crystal & symmetry & case & theory & remark & result \\
\hline
Rh2P & Fm-3m & (111) surface & ML-PBEsol & - & work function 4.7 eV \\
Au2HfO5 & Fdd2 & - & ML-r2SCAN & - & mean electron mass 1.6 m_e \\
InAsP (56.25% P)/Al$_{0.0625}$Ga$_{0.9375}$As$_{0.75}$Sb$_{0.25}$ heterojunction, pseudomorphic on GaAs(001) & - & - & ML-HSE06 + SOC & this method failed a lab check & hole barrier from the first layer into the second -0.3 eV \\
4H-SiC covered by amorphous Ge$_{0.7}$Zr$_{0.3}$O$_{2}$ & - & - & ML-r2SCAN with hybrid band edges & a learned potential made the glass; this method failed a lab check & electron barrier 0.4 eV \\
a-SiO$_{2}$/a-HfO$_{2}$ interface with P–U oxide interlayer (cation ratio 50:50) & - & - & ML-r2SCAN & a learned potential made the glass; this method failed a lab check; the HfO2 is largely crystalline & threshold shift -0.45 V \\
FrNa2NbO4 & Pc & - & ML-r2SCAN+rVV10 & - & mean electron mass 0.5 m_e \\
Ca8PtSi2O14 & C2 & O vacancy & ML-DD-RSH-CAM & further charges may be stable & transition level above valence band (+1/0) 2.3 eV \\
Cd4HgS5 & R3m & interstitial S & ML-r2SCAN with HSE06 band edges & further charges may be stable & transition level above valence band (+1/0) 0.5 eV \\
AlGaAs (37.5% Al)/In$_{0.875}$Al$_{0.125}$As$_{0.0625}$P$_{0.9375}$ heterojunction, pseudomorphic on InAs$_{0.875}$P$_{0.125}$(001) & - & - & ML-HSE06 + SOC & this method failed a lab check & electron barrier from the first layer into the second 0.0 eV \\
Cs$_{2}$La$_{2}$PaS$_{6}$ & P$\bar{1}$ & - & ML-r2SCAN+rVV10 & without LO-TO splitting & top optical phonon 292 cm-1 \\
Be$_{2}$Se$_{3}$Zn & Cc & $\mathrm{Ni_{Zn}}$ & ML-HSE06 & further charges may be stable & transition level above valence band (0/-1) 1.9 eV \\
TaVO$_{5}$(100) deposited on InP(100) & - & - & ML-r2SCAN+rVV10 with HSE06 band edges & - & valence offset (film less substrate) -3.0 eV \\
AgAl$_{3}$Ga$_{4}$ & Pmma & - & ML-r2SCAN & - & plasma frequency 8.3 eV \\
CuHf$_{2}$Sb$_{3}$ & P$\bar{4}$m2 & - & ML-r2SCAN & - & energy of formation -0.4 eV/atom \\
Ge$_{10}$Si$_{10}$As$_{20}$Se$_{60}$ glass & - & - & an ML model of a learned potential & - & density 3.8 g/cm³ \\
79.5ZrO$_{2}$-20.5Ta$_{2}$O$_{5}$ glass (mol%) & - & - & ML-r2SCAN & a learned potential made the glass & static dielectric constant 22 \\